Within an ML model of a learned potential, a-La0.61Si0.34Ti0.05O1.43N0.18 is found to have a density of 5.15 g/cm³. Within ML-r²SCAN+rVV10 with HSE06 band edges, the 1L-GaS/VS2 interface (remark: this method failed a lab check) is found to have an electron barrier of 1.96 eV. a film of Ni3Al on Si(100), with P segregated at the interface was studied in ML-r2SCAN, where its interface energy equals 0.15 J/m². Within ML-r²SCAN+rVV10, triclinic C10H15LiGe2S [P-1] is found to have a mean electron mass of 3.1 electron masses.